Surrogate-model predictions

estimated r²SCAN+rVV10 run on Zr₂Si(211) on cubic GeTe(111) (remark: this method failed a lab check: work of separation) finished: ideal work of separation (W_sep) = 1.9 J m⁻²
estimated r²SCAN+rVV10 run on MoN(11-20) on TaO₂(101) finished: ideal work of separation (W_sep) = 3.5 J m⁻²
estimated r²SCAN+rVV10 run on P6/mmm FeSn(0001) on P63/mmc Ti2AlN(0001) finished: ideal work of separation (W_sep) = 4.4 J m⁻²
estimated r²SCAN+rVV10 run on P4/nmm LaOBr(001) on Fm-3m SrF2(110) finished: ideal work of separation (W_sep) = 0.2 J m⁻²
estimated r²SCAN+rVV10 run on Cr₃Si(111) on Ta₅B₆(010) finished: ideal work of separation (W_sep) = 5.5 J m⁻²
estimated r²SCAN+rVV10 run on Ta₅N₆(0001) on CaF₂(111) (remark: this method failed a lab check: work of separation) finished: ideal work of separation (W_sep) = 1.2 J m⁻²
estimated r²SCAN+rVV10 run on MgAg(100) on Sr(10-11) finished: ideal work of separation (W_sep) = 1.5 J m⁻²
estimated r²SCAN+rVV10 run on NiSi(111) covered by Rh(001) (remark: this method has passed no lab check, and failed one on pairs that react) finished: separation work = 4.6 J m⁻²
estimated r²SCAN+rVV10 run on hexagonal NbN(10-11) on NiSi(001) finished: ideal work of separation (W_sep) = 3.6 J m⁻²
estimated r²SCAN+rVV10 run on Pnma LaYO3(100) on Pnma SrGd2O4(001) finished: ideal work of separation (W_sep) = 1.4 J m⁻²
estimated r²SCAN+rVV10 run on VB(111) covered by AgMg(110) (remark: this method has passed no lab check, and failed one on pairs that react) finished: separation work = 2.4 J m⁻²
estimated r²SCAN+rVV10 run on Nb(110) on Li₃PO₄(110) (remark: this method failed a lab check: work of separation) finished: ideal work of separation (W_sep) = 0.8 J m⁻²
estimated r²SCAN+rVV10 run on Na₂Te(111) on B₆As(0001) finished: ideal work of separation (W_sep) = 0.7 J m⁻²
estimated r²SCAN+rVV10 run on IrO₂(100) on Sb₂Te₃(0001) (remark: this method failed a lab check: work of separation) finished: ideal work of separation (W_sep) = 0.7 J m⁻²
estimated r²SCAN+rVV10 run on La₁₀Si₈O₃(10-10) on Ta₂AlC(0001) finished: ideal work of separation (W_sep) = 3.2 J m⁻²
estimated r²SCAN+rVV10 run on Co₂FeSi(100) on cubic La(100) finished: ideal work of separation (W_sep) = 3.7 J m⁻²